ML-r2SCAN with HSE06 band edges predicts that Lu on c-BN(110) (remark: this method failed a lab check) has a ΦBn of 3.29 eV.
ML-r2SCAN gives a-C-B-H-N (31 at.% B, 17 at.% H and 10 at.% N, balance C, density 2.634 g/cm³) (remark: a learned potential made the glass) an ε(0) of 10.7.
ML-r2SCAN predicts that the (100) surface of Ag4WGe5Sb5 (Fmmm) has an E_surf of 0.50 J m-2.
ML-r2SCAN predicts that yttrium palladium arsenide (Y2PdAs2) (P6_3/mmc, hexagonal) has a plasma energy of 1.90 eV.
ML-r2SCAN gives the neutral O vacancy (V_O) in alpha-Bi2Ti4O11 (O-rich) a defect formation energy of 3.84 eV.
ML-r2SCAN predicts that the (100) surface plane of α-La2S3 has an E_vac − E_VBM of 6.15 eV.
ML-HSE06 gives antisite S on the Ca sublattice (S_Ca) in CaCd3PAuS6 (P-43m, cubic) (remark: further charges may be stable) an E(0/+) - E_VBM of 0.45 eV.
ML-r2SCAN+rVV10 gives amorphous Si45Al41Sr14 oxynitride with 27% N (remark: a learned potential made the glass) an elastic modulus of 119 GPa.
ML-PBEsol gives the (30-31) surface plane of CaRh2Ru3 intermetallic (P6/mmm, hexagonal) an electron work function of 4.14 eV.
ML-r2SCAN predicts that the (110) surface plane of Co2NbIn intermetallic (I4/mmm, tetragonal) has an electron work function of 4.37 eV.
ML-r2SCAN with HSE06 band edges predicts that P on As's site in BiAsO4 (P21/c) (in the growth that favours it most) (remark: further charges may be stable) has a defect formation energy with EF halfway between the VBM and CBM of 0.00 eV.
ML-r2SCAN+rVV10 with HSE06 band edges gives Y on Sr's site in Sr6TeS5 (C2/m) (in the growth that favours it most) (remark: further charges may be stable) a defect formation energy with EF halfway between the VBM and CBM of -0.88 eV.